Within ML-r2SCAN+rVV10, CdSb2F12 (P-1) (remark: without LO-TO splitting) is found to have a highest zone-center phonon of 699 cm-1.

Y2SnGe2 (P4/mbm) was studied in ML-PBEsol+SOC, where its resistivity at 300 K equals 47 μΩ cm.

MgSc2B3 (P-3m1, trigonal) was studied in ML-r²SCAN, where its bulk modulus equals 110 GPa.

Within ML-PBEsol, Ti2Zr2CN2O (Cmcm, orthorhombic) is found to have a shear modulus of 156 GPa.

Ta15Sn4Ge6Rh5C5 (P4/mmm, tetragonal) was studied in ML-r²SCAN, where its plasma frequency equals 2.83 eV.

Within ML-r2SCAN with hybrid band edges, the 4H-SiC/a-In0.9Nb0.1O1.6 interface (remark: a learned potential made the glass; this method failed a lab check) is found to have an electron barrier of -1.85 eV.

Within ML-r2SCAN+rVV10 with HSE06 band edges, HfSe2 monolayer on a Ru(10-11) electrode (remark: this method failed a lab check) is found to have an electron barrier of 0.29 eV.

Within ML-r2SCAN+rVV10 with HSE06 band edges, a rhombohedral Ti5Al2C3(0001)/cubic LiF(100) Schottky contact (remark: this method failed a lab check) is found to have an electron barrier of 4.50 eV.

Within ML-RPBE, the (111) surface of Ta2Tl2O7 (Fd-3m, cubic) is found to have an adsorption energy of H by RPBE of -1.47 eV.

The (010) surface of EuAl (Pmmn) was studied in ML-r2SCAN+rVV10, where its work function equals 2.48 eV.

Within ML-r²SCAN, amorphous Hf79Ti21 oxynitride with 50% N (remark: a learned potential made the glass) is found to have a static dielectric constant of 26.9.

a cubic NdCd(111)/cubic C(111) Schottky contact, fit 4 was studied in ML-r2SCAN+rVV10 with HSE06 band edges (remark: this method failed a lab check; 4f levels left out), where its electron barrier equals 4.07 eV.

InAs/Al0.75Ga0.25As0.6875P0.3125 on Ge(110) was studied in ML-HSE06+SOC (remark: this method failed a lab check), where its electron barrier from the first layer into the second equals 0.77 eV.

Within ML-r²SCAN, Pt9PdMg2 (P4/mmm, tetragonal) is found to have a formation energy of -0.43 eV/atom.

A dilute Au solute in Hf (P63/mmc) was studied in ML-r²SCAN, where its heat of solution from its element equals -0.46 eV.

Within ML-HSE06, Sc3SnN2 (P63/mmc) is found to have a predicted band gap of 0.00 eV.